Values estimated by a neural network for materials that may not exist (not first-principles results)

Crystal & Space group & System & Method & Result \\
\hline
Mg4ZnTe5 & I-4 & (210) surface & ML-r2SCAN+rVV10 & E$_{vac}$ − E$_{VBM}$ 5.94 eV \\
GaPO$_4$(01−12)/NiAl(110) interface & - & - & ML-r2SCAN+rVV10 with HSE06 band edges & Schottky barrier to the conduction band 2.31 eV \\